compound & space group & system & method & remark & result \\
\hline
amorphous Te0.81Ba0.14Ag0.05 & - & - & ML-r2SCAN with HSE06's shift & a learned potential made the glass; this method failed a lab check & estimated optical band gap (Tauc) 0.72 eV \\
TiAl (101)/Li3PO4 (110) interface & - & - & ML-r2SCAN+rVV10 with HSE06 band edges & - & electron injection barrier 3.83 eV \\
tetragonal BiOCl (001) deposited on monoclinic La2Si2O7 (011) & - & - & ML-r2SCAN+rVV10 & this method failed a lab check & work of separation 0.29 J/m² \\
trigonal Al2PrSi2 & P-3m1 & - & ML-r2SCAN meta-GGA & - & resistivity ρ at 300 K 17.2 μΩ cm \\
MgBiO(CO3) & Pnma & - & ML-GW (G0W0@r2SCAN) & - & estimated VBM–CBM gap 4.48 eV \\
orthorhombic InSCl & Pnma & - & ML-HSE06 hybrid DFT & - & electronic contribution to the dielectric constant 4.41 \\
GaOF & Pmmn & - & ML-r2SCAN+U+rVV10 & - & valence-band hole effective mass 1.79 m_0 \\
interface of InAs with In0.5Al0.0625Ga0.4375As grown on InP(001) & - & - & ML-HSE06 + spin-orbit coupling & this method failed a lab check & VBO (InAs − In0.5Al0.0625Ga0.4375As) 0.17 eV \\
triclinic In2ZnSi5S12 & P1 & - & ML-r2SCAN meta-GGA & - & modulus of rigidity (G) 15.3 GPa \\
Ir on top of ZnO (0001) & - & - & ML-r2SCAN meta-GGA & - & energy per unit interface area 2.38 J/m² \\
orthorhombic CoReY & Imma & (001) face & ML-r2SCAN meta-GGA & - & surface energy σ 2.04 J/m² \\
trigonal TaPbSbS6 & P312 & - & ML-r2SCAN meta-GGA & - & ΔH_f -0.63 eV/atom \\
Rh (001)/ZrC (001) interface & - & - & ML-r2SCAN+rVV10 & this method failed a lab check & work of separation 3.77 J/m² \\
Be impurity in Al at T = 400 K & - & - & ML-r2SCAN meta-GGA & - & segregation free energy at grain boundaries (ΔF_seg) -0.39 eV \\
cubic Fe (100) deposited on fcc Au (110), coincidence cell 3 & - & - & ML-r2SCAN+rVV10 & this method failed a lab check & work of separation 3.22 J/m² \\
single-layer HfS2/Nb (110) & - & - & ML-r2SCAN+rVV10 with HSE06 band edges & this method failed a lab check & electron injection barrier 0.44 eV \\
monoclinic Ca3NaSi2N5 & C2/c & (001) face & ML-r2SCAN meta-GGA & - & surface energy σ 1.29 J/m² \\
trigonal lead(II) metasilicate (PbSiO3) & P-3 & - & ML-r2SCAN meta-GGA & - & clamped-ion permittivity ε_∞ computed with the r2SCAN functional 3.72 \\
orthorhombic Co3ErSi2 & Imma & - & ML-r2SCAN meta-GGA & - & K_0 187 GPa \\
triclinic MoWCu2O8 & P1 & - & ML-r2SCAN meta-GGA & - & modulus of rigidity (G) 48.6 GPa \\
AgCoOsO4 & P-1 & - & ML-r2SCAN+U & - & estimated VBM–CBM gap 0.46 eV \\
Sb3AsTe6 & Cm & Si on As's site & an ML model of the study of a defect (r2SCAN, against HSE06's band edges) & further charges may be stable & defect formation energy at mid-gap under the most favorable growth conditions 0.77 eV \\
Ba3Na3B12H19 & P212121 & - & ML-r2SCAN meta-GGA & - & electronic contribution to the dielectric constant 3.16 \\
rhombohedral As8Se3 & R-3m & (0001) face & ML-r2SCAN+rVV10 & - & electron work function 4.65 eV \\